Estimates, from a fitted model

# ML-estimated band gap [eV]; ML-estimated enthalpy of formation [eV/atom]; ML-estimated modulus of rigidity [GPa]
Bi3Se2BrO11 | 3.42 -1.05 27.0
Cl$_{3}$La$_{3}$O$_{6}$Te | 3.98 -2.90 37.2
BaCu(PO4)F | 3.09 -2.67 36.9
Mn$_{2}$Sr$_{2}$Sb$_{2}$O | 0.70 -1.28 30.9
SnAl$_{2}$Li$_{2}$O$_{6}$ | 5.51 -2.74 74
Al0.7Ga0.3Sb0.444As0.556 | 1.47 -0.40 37.2
Si$_{0.25}$Sn$_{0.75}$Hg$_{2}$Se$_{4}$ | 1.12 -0.34 15.9
Zn0.96Mg0.04GeAs2 | 1.16 -0.22 39.1